Estimates for ideal, clean interfaces

With ML-r2SCAN+rVV10, we obtain for TaRu(111) (P4/mmm) on top of Au(110) (Fm-3m) an interfacial work of separation of 4.04 J m-2.

Calculations on PaAs2(001) (P4/nmm) on top of Cu2ZnGeSe4(001) (I-42m) with ML-r2SCAN+rVV10 (remark: this method failed a lab check: work of separation) yield an interfacial work of separation of 1.18 J m-2.

With ML-r2SCAN+rVV10, we obtain for I-4 Ti3Ge(110) on P63/mmc Ti2GaN(0001) an interfacial work of separation of 3.95 J m-2.

With ML-r2SCAN+rVV10, we obtain for YH2(111) (Fm-3m) on top of BaHCl(001) (P4/nmm) (remark: this method failed a lab check: work of separation) an interfacial work of separation of 0.32 J m-2.

Calculations on Tl(0001) on a SrO-terminated SrTiO3(001) substrate with ML-r2SCAN+rVV10 (remark: this method failed a lab check: a work of adhesion's change between two substrates) yield an interfacial work of separation of 0.49 J m-2.

With ML-r2SCAN+rVV10, we obtain for Pm-3m HoRh(100) on P63/mcm Hf5Ge3(10-10) an interfacial work of separation of 4.54 J m-2.

With ML-r2SCAN+rVV10, we obtain for WSe2(0001) (P63/mmc) on top of CuAlTe2(110) (I-42d) an interfacial work of separation of 0.22 J m-2.

Calculations on Cr2AlC(0001) (P63/mmc) on top of InP(111)A (F-43m) with ML-r2SCAN+rVV10 (remark: this method failed a lab check: work of separation) yield an interfacial work of separation of 3.32 J m-2.

With ML-r2SCAN+rVV10, we obtain for Co2FeAl(111) (Fm-3m) on top of Ca3BN3(110) (P4/mmm) (remark: this method failed a lab check: work of separation) an interfacial work of separation of 2.34 J m-2.

Calculations on Ba2OTe(001) (P4/nmm) on top of MnTiO3(10-14) (R-3) with ML-r2SCAN+rVV10 yield an interfacial work of separation of 0.57 J m-2.

With ML-r2SCAN+rVV10, we obtain for TaMoN(001) (P4/nmm) on top of SiSe2(010) (Ibam) (remark: this method failed a lab check: work of separation) an interfacial work of separation of 0.67 J m-2.

Calculations on P4/mmm MnPt(001) on Fdd2 Y3Ge5(001) with ML-r2SCAN+rVV10 yield an interfacial work of separation of 3.36 J m-2.

With ML-r2SCAN+rVV10, we obtain for SrTl(110) (Pm-3m) on top of NbTe4(100) (P4/mcc) an interfacial work of separation of 1.14 J m-2.

With ML-r2SCAN+rVV10, we obtain for Ta(110) on a Hf-terminated SrHfO3(010) substrate (remark: this method failed a lab check: a work of adhesion's change between two substrates) an interfacial work of separation of 2.02 J m-2.

With ML-r2SCAN+rVV10, we obtain for Cd(0001) on a C54-structured TiSi2(001) substrate (remark: this method has passed no lab check, and failed one on pairs that react) an interfacial work of separation of 1.57 J m-2.

With ML-r2SCAN+rVV10, we obtain for CaIn2P2(0001) (P63/mmc) on top of BaTiO3(110) (P4mm) an interfacial work of separation of 1.17 J m-2.

With ML-r2SCAN+rVV10, we obtain for Pd13Te3(111) (Fd-3m) on top of ZnTe(111)B (F-43m) (remark: this method failed a lab check: work of separation) an interfacial work of separation of 1.77 J m-2.

With ML-r2SCAN+rVV10, we obtain for TbTe(100) (Fm-3m) on top of CuPN2(101) (I-42d) (remark: this method failed a lab check: work of separation) an interfacial work of separation of 2.48 J m-2.

With ML-r2SCAN+rVV10, we obtain for PdCoO2(0001) (R-3m) on top of W(110) (Pm-3n) an interfacial work of separation of 5.89 J m-2.

Calculations on P-62m Pd2Ge(10-10) on F-43m SiC(110) with ML-r2SCAN+rVV10 (remark: this method failed a lab check: work of separation) yield an interfacial work of separation of 2.71 J m-2.

With ML-r2SCAN+rVV10, we obtain for Hf2Ge(112) (I4/mcm) on top of Li(110) (Im-3m) an interfacial work of separation of 1.99 J m-2.

With ML-r2SCAN+rVV10, we obtain for ZnTiO3(10-14) (R-3) on top of CsBr(110) (Pm-3m) an interfacial work of separation of 0.38 J m-2.

With ML-r2SCAN+rVV10, we obtain for NdNbO4(010) (C2/c) on top of CdSnP2(101) (I-42d) an interfacial work of separation of 0.52 J m-2.

With ML-r2SCAN+rVV10, we obtain for Sr4As2O(001) (I4/mmm) on top of Ca4P2O(001) (I4/mmm) an interfacial work of separation of 0.8 J m-2.

Calculations on Hf2Si(211) (I4/mcm) on top of Ag2F(10-10) (P-3m1) with ML-r2SCAN+rVV10 yield an interfacial work of separation of 3.17 J m-2.

With ML-r2SCAN+rVV10, we obtain for Pnnm FeAs2(001) on P63mc AlN(10-10) an interfacial work of separation of 1.75 J m-2.

With ML-r2SCAN+rVV10, we obtain for Au(111) on a NbO(110) substrate (remark: this method has passed no lab check, and failed one on pairs that react) an interfacial work of separation of 2.5 J m-2.

Calculations on Cr3Si(111) (Pm-3n) on top of La(0001) (P63/mmc) with ML-r2SCAN+rVV10 yield an interfacial work of separation of 3.28 J m-2.

With ML-r2SCAN+rVV10, we obtain for SrPd5(10-10) (P6/mmm) on top of PdF4(010) (Fdd2) (remark: this method failed a lab check: work of separation) an interfacial work of separation of 3.98 J m-2.

Calculations on Pm-3n V3Ge(110) on Pnma CaZrO3(001) with ML-r2SCAN+rVV10 (remark: this method failed a lab check: work of separation) yield an interfacial work of separation of 2.27 J m-2.

Calculations on MgB2(10-11) (P6/mmm) on top of Sn(110) (I41/amd) with ML-r2SCAN+rVV10 yield an interfacial work of separation of 1.44 J m-2.

With ML-r2SCAN+rVV10, we obtain for Os(0001) on Ta2C(0001) (anti-CdI2 structure) (remark: this method has passed no lab check, and failed one on pairs that react) an interfacial work of separation of 6.26 J m-2.